Estimates, from a fitted model

Input parameters for Cs1.98Rb0.02PtCl6: ML-estimated band gap = 2.03 electron volts
Input parameters for Ca0.97Ba0.03FBiS2: ML-estimated band gap = 0.97 electron volts
Input parameters for Sr3Rh2S7: ML-estimated band gap = 1.52 electron volts
Input parameters for AgBi0.95Sb0.05P2Se6: ML-estimated band gap = 1.40 electron volts
Input parameters for Pr4S3Cl4: ML-estimated band gap = 1.27 electron volts
Input parameters for La0.2Y0.8H3: ML-estimated band gap = 2.16 electron volts
Input parameters for Y0.25Eu0.75O1.4H0.2: ML-estimated band gap = 1.56 electron volts
Input parameters for W0.9Pd0.1Se2: ML-estimated band gap = 1.12 electron volts
Input parameters for Na3Mo0.75S0.25O4F: ML-estimated band gap = 4.65 electron volts
Input parameters for La0.2Sb1.8Te3: ML-estimated band gap = 0.19 electron volts
Input parameters for Ba3ZrSe2O9: ML-estimated band gap = 3.84 electron volts
Input parameters for Cr0.75Fe0.25Bi2I2O11: ML-estimated band gap = 2.24 electron volts